{"compound": "junction between AlSb and InAs0.875Sb0.125, strained to AlAs0.125Sb0.875 (001)", "method": "ML-HSE06 + spin-orbit coupling", "remark": "this method failed a lab check", "VBO (AlSb relative to InAs0.875Sb0.125) [eV]": 0.06}
{"compound": "junction between GaSb and InAs0.75Sb0.25, strained to ZnTe (001)", "method": "ML-HSE06 + spin-orbit coupling", "remark": "this method failed a lab check", "VBO (GaSb relative to InAs0.75Sb0.25) [eV]": 0.28}
{"compound": "junction between InP and In0.5625Al0.4375As, strained to AlAs (001)", "method": "ML-HSE06 + spin-orbit coupling", "remark": "this method failed a lab check", "VBO (InP relative to In0.5625Al0.4375As) [eV]": -0.25}
{"compound": "In0.5625Ga0.4375P/InP on GaSb(110)", "method": "ML-HSE06 + spin-orbit coupling", "remark": "this method failed a lab check", "VBO (In0.5625Ga0.4375P relative to InP) [eV]": 0.17}
{"compound": "junction between InAs and In0.6875Al0.3125As0.6875Sb0.3125, strained to InAs (001)", "method": "ML-HSE06 + spin-orbit coupling", "remark": "this method failed a lab check", "VBO (InAs relative to In0.6875Al0.3125As0.6875Sb0.3125) [eV]": -0.16}
{"compound": "Al0.4375Ga0.5625As/In0.6875Ga0.3125As0.1875P0.8125 on ZnS(001)", "method": "ML-HSE06 + spin-orbit coupling", "remark": "this method failed a lab check", "VBO (Al0.4375Ga0.5625As relative to In0.6875Ga0.3125As0.1875P0.8125) [eV]": 0.02}
{"compound": "MgS0.8125Se0.1875/GaAs on Al0.3125Ga0.6875As(001)", "method": "ML-HSE06 + spin-orbit coupling", "remark": "this method failed a lab check", "VBO (MgS0.8125Se0.1875 relative to GaAs) [eV]": -2.25}
{"compound": "junction between Al0.75Ga0.25As0.6875Sb0.3125 and In0.75Al0.0625Ga0.1875As, strained to GaSb (001)", "method": "ML-HSE06 + spin-orbit coupling", "remark": "this method failed a lab check", "VBO (Al0.75Ga0.25As0.6875Sb0.3125 relative to In0.75Al0.0625Ga0.1875As) [eV]": 0.07}
{"compound": "junction between GaAs0.25P0.75 and In0.3125Ga0.6875P, strained to GaAs (001)", "method": "ML-HSE06 + spin-orbit coupling", "remark": "this method failed a lab check", "VBO (GaAs0.25P0.75 relative to In0.3125Ga0.6875P) [eV]": 0.20}
{"compound": "junction between In0.5625Ga0.4375As0.5625Sb0.4375 and InAs0.375P0.375Sb0.25, strained to Al0.5625Ga0.4375Sb (110)", "method": "ML-HSE06 + spin-orbit coupling", "remark": "this method failed a lab check", "VBO (In0.5625Ga0.4375As0.5625Sb0.4375 relative to InAs0.375P0.375Sb0.25) [eV]": 0.22}
{"compound": "junction between Al0.8125Ga0.1875P and In0.5625Al0.4375As0.875Sb0.125, strained to GaP (001)", "method": "ML-HSE06 + spin-orbit coupling", "remark": "this method failed a lab check", "VBO (Al0.8125Ga0.1875P relative to In0.5625Al0.4375As0.875Sb0.125) [eV]": -1.35}
{"compound": "junction between Zn0.4375Cd0.5625Se and Hg0.6875Cd0.1875Mg0.125S0.875Se0.125, strained to InP (001)", "method": "ML-HSE06 + spin-orbit coupling", "remark": "this method failed a lab check", "VBO (Zn0.4375Cd0.5625Se relative to Hg0.6875Cd0.1875Mg0.125S0.875Se0.125) [eV]": 0.08}
{"compound": "junction between In0.125Al0.875N and Al0.875Ga0.125N, strained to AlN (0001)", "method": "ML-HSE06 + spin-orbit coupling", "remark": "this method failed a lab check", "VBO (In0.125Al0.875N relative to Al0.875Ga0.125N) [eV]": 0.31}
{"compound": "Si0.875Ge0.125/Ge on Si0.75Ge0.25(001)", "method": "ML-HSE06 + spin-orbit coupling", "remark": "this method failed a lab check", "VBO (Si0.875Ge0.125 relative to Ge) [eV]": -0.87}
{"compound": "junction between In0.6875Al0.3125P and GaAs0.6875P0.3125, strained to AlAs (001)", "method": "ML-HSE06 + spin-orbit coupling", "remark": "this method failed a lab check", "VBO (In0.6875Al0.3125P relative to GaAs0.6875P0.3125) [eV]": -0.49}
{"compound": "In0.125Ga0.875As/Zn0.5Mg0.5S0.875Se0.125 on GaAs(001)", "method": "ML-HSE06 + spin-orbit coupling", "remark": "this method failed a lab check", "VBO (In0.125Ga0.875As relative to Zn0.5Mg0.5S0.875Se0.125) [eV]": 1.89}
{"compound": "In0.5Al0.5P/Al0.875Ga0.125As0.9375P0.0625 on InP(001)", "method": "ML-HSE06 + spin-orbit coupling", "remark": "this method failed a lab check", "VBO (In0.5Al0.5P relative to Al0.875Ga0.125As0.9375P0.0625) [eV]": -0.24}
{"compound": "junction between In0.75Ga0.25As0.75Sb0.25 and In0.875Ga0.125P, strained to GaAs (001)", "method": "ML-HSE06 + spin-orbit coupling", "remark": "this method failed a lab check", "VBO (In0.75Ga0.25As0.75Sb0.25 relative to In0.875Ga0.125P) [eV]": 0.97}
{"compound": "junction between GaSb and In0.125Ga0.875As0.25Sb0.75, strained to InAs0.625Sb0.375 (001)", "method": "ML-HSE06 + spin-orbit coupling", "remark": "this method failed a lab check", "VBO (GaSb relative to In0.125Ga0.875As0.25Sb0.75) [eV]": 0.02}
{"compound": "Zn0.0625Cd0.9375Se/AlAs0.125Sb0.875 on GaSb(001)", "method": "ML-HSE06 + spin-orbit coupling", "remark": "this method failed a lab check", "VBO (Zn0.0625Cd0.9375Se relative to AlAs0.125Sb0.875) [eV]": -1.09}
{"compound": "junction between In0.625Al0.375As and In0.25Al0.75As, strained to In0.625Al0.375As (001)", "method": "ML-HSE06 + spin-orbit coupling", "remark": "this method failed a lab check", "VBO (In0.625Al0.375As relative to In0.25Al0.75As) [eV]": 0.09}
{"compound": "In0.3125Ga0.6875Sb/In0.25Al0.75As0.6875Sb0.3125 on InP(110)", "method": "ML-HSE06 + spin-orbit coupling", "remark": "this method failed a lab check", "VBO (In0.3125Ga0.6875Sb relative to In0.25Al0.75As0.6875Sb0.3125) [eV]": 1.05}
{"compound": "In0.0625Ga0.9375As/In0.6875Ga0.3125As on GaAs(110)", "method": "ML-HSE06 + spin-orbit coupling", "remark": "this method failed a lab check", "VBO (In0.0625Ga0.9375As relative to In0.6875Ga0.3125As) [eV]": -0.28}
{"compound": "junction between Al0.3125Ga0.6875As and Al0.8125Ga0.1875P, strained to Al0.5625Ga0.4375P (001)", "method": "ML-HSE06 + spin-orbit coupling", "remark": "this method failed a lab check", "VBO (Al0.3125Ga0.6875As relative to Al0.8125Ga0.1875P) [eV]": 1.03}
{"compound": "junction between GaP and Al0.9375Ga0.0625As0.0625P0.9375, strained to GaAs (001)", "method": "ML-HSE06 + spin-orbit coupling", "remark": "this method failed a lab check", "VBO (GaP relative to Al0.9375Ga0.0625As0.0625P0.9375) [eV]": 0.55}
{"compound": "junction between AlP and Al0.3125Ga0.6875As0.25P0.75, strained to GaP (001)", "method": "ML-HSE06 + spin-orbit coupling", "remark": "this method failed a lab check", "VBO (AlP relative to Al0.3125Ga0.6875As0.25P0.75) [eV]": -0.64}
{"compound": "junction between In0.1875Al0.8125As and In0.625Al0.375As0.8125Sb0.1875, strained to InP (001)", "method": "ML-HSE06 + spin-orbit coupling", "remark": "this method failed a lab check", "VBO (In0.1875Al0.8125As relative to In0.625Al0.375As0.8125Sb0.1875) [eV]": -0.47}
{"compound": "junction between HgSe and ZnS0.6875Se0.0625Te0.25, strained to MgS (110)", "method": "ML-HSE06 + spin-orbit coupling", "remark": "this method failed a lab check", "VBO (HgSe relative to ZnS0.6875Se0.0625Te0.25) [eV]": 0.64}
{"compound": "junction between Cd0.5625Mg0.4375Se0.6875Te0.3125 and Cd0.8125Mg0.1875Se, strained to In0.46Al0.54As (001)", "method": "ML-HSE06 + spin-orbit coupling", "remark": "this method failed a lab check", "VBO (Cd0.5625Mg0.4375Se0.6875Te0.3125 relative to Cd0.8125Mg0.1875Se) [eV]": 0.41}
{"compound": "Al0.1875Ga0.8125As0.75P0.25/In0.125Al0.3125Ga0.5625As0.8125P0.1875 on GaAs(001)", "method": "ML-HSE06 + spin-orbit coupling", "remark": "this method failed a lab check", "VBO (Al0.1875Ga0.8125As0.75P0.25 relative to In0.125Al0.3125Ga0.5625As0.8125P0.1875) [eV]": 0.04}
{"compound": "junction between Cd0.75Mg0.25Se and In0.3125Al0.6875P, strained to ZnSe (001)", "method": "ML-HSE06 + spin-orbit coupling", "remark": "this method failed a lab check", "VBO (Cd0.75Mg0.25Se relative to In0.3125Al0.6875P) [eV]": -0.13}
{"compound": "In0.5625Ga0.4375As/ZnSe on GaAs(001)", "method": "ML-HSE06 + spin-orbit coupling", "remark": "this method failed a lab check", "VBO (In0.5625Ga0.4375As relative to ZnSe) [eV]": 1.10}